Estimates, from a fitted model

# ML-estimated lattice parameter [nm]; ML-estimated heat conductivity [W/(m K)]
NaEu(CO3)2 (R-3), 0.6141 4.2
CdEr$_4$Rh (F$\bar{4}$3m), 1.376 0.9
CeNb (R$\bar{3}$m), 0.4375 13
Hg$_{0.97}$Be$_{0.03}$Te (F$\bar{4}$3m), 0.668 1.3
La$_{1.2}$Sr$_{2.7}$Hf$_{0.15}$Ru$_{0.85}$O$_{7.31}$ (R$\bar{3}$m), 0.6063 1.5
Sc$_{0.93}$Li$_{0.07}$ (P6$_3$/mmc), 0.5851 12
FeMoN$_8$ (P$\bar{3}$1c), 0.669 6.7
CeOSbSn (P4/nmm), 0.4241 1.6